Estimated by a model fitted to DFT

Cr(110) on PdSi(011) (MnP structure) was studied in ML-estimated r²SCAN+rVV10 (remark: this method has passed no lab check, and failed one on pairs that react), where its ideal work of separation (W$_{sep}$) equals 3.28 J/m².

Within ML-estimated r²SCAN+rVV10, CuPd(110) on SrO-ended SrTiO3(001) (cubic perovskite structure) (remark: this method failed a lab check: a work of adhesion's change between two substrates) is found to have an ideal work of separation (W$_{sep}$) of 1.04 J/m².

Within ML-estimated r²SCAN+rVV10, orthorhombic Ag$_{3}$Sn(100) on a trigonal MgCl$_{2}$(0001) substrate (remark: this method failed a lab check: work of separation) is found to have a separation work of 0.24 J/m².

Fe(110) on Al2O3(100) (β-gallia structure) was studied in ML-estimated r²SCAN+rVV10 (remark: this method failed a lab check: a work of adhesion's change between two substrates), where its ideal work of separation (W$_{sep}$) equals 1.01 J/m².

P63mc Ru7B3(10-10) on Cmcm TiSi2(010) was studied in ML-estimated r²SCAN+rVV10, where its separation work equals 4.82 J/m².

Within ML-estimated r²SCAN+rVV10, Li(110) on top of rhombohedral trifluoride-structured AlF$_{3}$(10$\bar{1}$0) (remark: this method failed a lab check: a work of adhesion's change between two substrates) is found to have an ideal work of separation (W$_{sep}$) of 1.54 J/m².

Within ML-estimated r²SCAN+rVV10, B2 HoRh(100) on a cubic K$_{2}$SnCl$_{6}$(110) substrate (remark: this method failed a lab check: work of separation) is found to have a separation work of 1.97 J/m².

Within ML-estimated r²SCAN+rVV10, β-Mg$_{2}$Si(110) on a hexagonal Sc$_{2}$O$_{2}$S(0001) substrate is found to have a separation work of 0.86 J/m².

Within ML-estimated r²SCAN+rVV10, Pm-3m Cu3Au(100) on Fm-3m NaCl(100) (remark: this method failed a lab check: work of separation) is found to have a separation work of 0.45 J/m².

Within ML-estimated r²SCAN+rVV10, monoclinic MoO$_{2}$(010) on a cubic SrMg(100) substrate is found to have a separation work of 2.21 J/m².

Within ML-estimated r²SCAN+rVV10, cubic Cs$_{2}$GeF$_{6}$(111) on a B1 NaI(100) substrate is found to have a separation work of 0.19 J/m².

Within ML-estimated r²SCAN+rVV10, P63/mmc Tl(0001) on P42/nmc ZrO2(001) (remark: this method failed a lab check: work of separation) is found to have a separation work of 0.46 J/m².